# Predictions of a model fitted to DFT for possibly hypothetical materials (not simulated directly)

Calculations on interstitial F in Be2Si2AsP3 [C2] with ML-r2SCAN, against HSE06's band edges yield a deepest defect level measured from the nearest band edge of 0.5 eV.
With ML-r2SCAN, we obtain for the La2Tb7Ga29Pd9(010) surface [P-1] a mean in-plane tensile surface stress of 1.2 N/m.